Estimates, from a fitted model

ML-estimated lattice thermal conductivity [W/(m K)]:
P-3m1 GeSc3SbTe7, 0.92
ZrInTe3, 1.27
CdSb2Te, 0.89
NaNdAs2, 1.87
MgCu(PtSb)2, 2.30
Eu1.92Ca0.08ZnSb2, 0.54
Mn0.86Ni0.7Co0.3As, 3.47
Bi0.2Fe1.8Se3, 2.51
ErPdSb, 4.98
Gd2Li0.1RbTe5Ag2.9, 0.59
Gd6RuBi2, 2.11
As14Ba12CdGe4, 0.73
AgHoTe2, 0.78
ordered Al0.5In0.5Sb, 9.0
SnBiTe3, 0.58
Sr0.8472Ca0.0838Mg2.061Al0.008, 1.42
R-3m Li8SbSn1.75Ge0.25, 1.27
FeAl3, 4.45
K3SmS3, 1.48
Zn2Cu2Sb3, 2.84
LuI0.7Mg0.3Au2, 1.30
LaNbBi, 3.01
Ca5Ge2Sb6, 1.13
Cr0.98Bi0.02GeTe3, 2.00